Surrogate-model predictions for materials that may not exist:

Sb4As4O11S in Pc by ML-r2SCAN+D4 -> static permittivity 10
CsVOF4 in P21/c by ML-r²SCAN -> shear modulus 8 GPa
BiGa0.75Sc0.25O3/LaSc0.25Lu0.75O3 on BiScO3(001) by an ML model of a dielectric-dependent hybrid + spin-orbit coupling (remark: this method failed a lab check) -> electron barrier from the first layer into the second 2.8 eV
Pm-3m TiRu(110) on P63/mmc Nb2GaC(0001) by ML-r2SCAN+rVV10 (remark: this method failed a lab check) -> work of separation 5.2 J/m²